formula  space group  system  functional  remark  transition level ε(+/0) measured from the VBM [eV]
orthorhombic HfS3 (hafnium sulfide)  No. 63  F atom occupying a S lattice site  ML-DD-RSH-CAM  further charges may be stable  1.87
tetragonal MgSnN2 (magnesium tin nitride)  No. 115  antisite Sn on the N sublattice  ML-r2SCAN with HSE06 band edges  further charges may be stable  1.60
orthorhombic GaIrS (gallium iridium sulfide)  No. 31  native Ir interstitial  ML-DFT-HSE06  further charges may be stable  0.61
rhombohedral ZnSe (zinc selenide)  No. 160  native Zn interstitial  ML-r2SCAN with HSE06 band edges  further charges may be stable  1.92
monoclinic MgInF5 (magnesium indium fluoride)  No. 15  antisite Mg on the In sublattice  ML-DD-RSH-CAM  further charges may be stable  2.47
Ba3TiS5  I4/mcm  O on S's site  ML-DFT-HSE06  further charges may be stable  0.10
orthorhombic Ca2Sn  -  In atom occupying a Sn lattice site  ML-r2SCAN with HSE06 band edges  further charges may be stable  0.01
hexagonal AgCuGa2O4 (silver copper gallium oxide)  No. 187  Ni atom occupying an Ag lattice site  ML-DFT-HSE06  further charges may be stable  0.64
monoclinic SrZn15S16 (strontium zinc sulfide)  No. 4  native Sr interstitial  ML-DFT-HSE06  further charges may be stable  3.10
trigonal SrMg2As2 (strontium magnesium arsenide)  No. 164  N atom occupying an As lattice site  ML-DFT-HSE06  further charges may be stable  0.01
PbFCl-type LaSF  -  As atom occupying a S lattice site  ML-r2SCAN with HSE06 band edges  further charges may be stable  0.91
orthorhombic Sm7Fe8BiO24 (samarium iron bismuth oxide)  No. 62  Er atom occupying a Sm lattice site  ML-r2SCAN with HSE06 band edges  further charges may be stable; 4f levels left out  0.33
rhombohedral NaErS2 (sodium erbium sulfide)  No. 166  Gd atom occupying a Na lattice site  ML-r2SCAN with HSE06 band edges  further charges may be stable; 4f levels left out  3.19
monoclinic ordered RbI0.6Br0.4  No. 12  native I interstitial  ML-r2SCAN+rVV10 with HSE06 band edges  further charges may be stable  1.39
monoclinic ZnGaSe2 (zinc gallium selenide)  No. 9  antisite Ga on the Zn sublattice  ML-DFT-HSE06  further charges may be stable  1.87
C14H16N4O3  P-1  Gd on H's site  ML-DD-RSH-CAM  further charges may be stable; 4f levels left out  2.99